Surrogate-model predictions

Within ML-r2SCAN meta-GGA, the Mn–vacancy pair moving on the C sublattice in 3C-carborundum (q = +2) is found to have a migration barrier of 5.7 eV. Within ML-predicted HSE06 hybrid DFT, migration of the Te_{O}–V_{O} pair in Ga2O3 (gallium oxide) [C2/m, #12] (β-phase, q = 0) is found to have a migration barrier of 3.79 eV. Migration of the Na_{Ga}–V_{Ga} pair in GaP (gallium phosphide) [F-43m, #216] (zinc-blende, q = -5) was studied in ML-predicted r2SCAN meta-GGA, where its migration barrier equals 2.15 eV. Interstitial Au diffusion in InP (indium phosphide) [F-43m, #216] (zinc-blende, q = -1) was studied in surrogate r2SCAN meta-GGA, where its migration barrier equals 0.75 eV. Migration of the Fe_{Al}–V_{Al} pair in AlN (aluminum nitride) [P63mc, #186] (wurtzite, q = -2) was studied in ML-estimated r2SCAN meta-GGA, where its migration barrier equals 2.43 eV. Within ML-predicted r2SCAN meta-GGA, interstitial Mg diffusion in C (carbon) [Fd-3m, #227] (diamond-cubic, q = 0) is found to have a migration barrier of 2.58 eV. Within ML-predicted r2SCAN meta-GGA, interstitial Cr diffusion in SiO2 (silica) [P3221, #154] (α-quartz, q = +1) is found to have a migration barrier of 0.17 eV. Migration of the Sn_{Zn}–V_{Zn} pair in ZnS (zinc sulfide) [F-43m, #216] (zinc-blende, q = -2) was studied in surrogate r2SCAN meta-GGA, where its migration barrier equals 1.64 eV. Within surrogate r2SCAN meta-GGA, interstitial As diffusion in ZnSe (zinc selenide) [F-43m, #216] (zinc-blende, q = +3) is found to have a migration barrier of 1.06 eV. Interstitial As diffusion in ZnTe (zinc telluride) [F-43m, #216] (zinc-blende, q = -1) was studied in surrogate r2SCAN meta-GGA, where its migration barrier equals 0.58 eV. Interstitial Ni diffusion in HfO2 (hafnium oxide) [Pca21, #29] (polar orthorhombic, q = +3) was studied in ML-predicted r2SCAN meta-GGA, where its migration barrier equals 2.96 eV. Within ML-predicted r2SCAN meta-GGA, interstitial Ni diffusion in ZrO2 (zirconia) [P42/nmc, #137] (tetragonal, q = +1) is found to have a migration barrier of 1.81 eV. Within ML-HSE06 hybrid DFT, interstitial Mn diffusion in Si (silicon) [Fd-3m, #227] (diamond-cubic, q = +2) is found to have a migration barrier of 0.8 eV. Within surrogate HSE06 hybrid DFT, Te migration by the vacancy mechanism in Sc2O3 [Ia-3] (bixbyite, on O's site, paired with a vacancy of O, charge 0) is found to have a migration barrier of 3.18 eV. Within estimated HSE06 hybrid DFT, As migration by the vacancy mechanism in CaF2 [Fm-3m] (fluorite-type, on Ca's site, paired with a vacancy of Ca, charge +1) is found to have a migration barrier of 2.37 eV.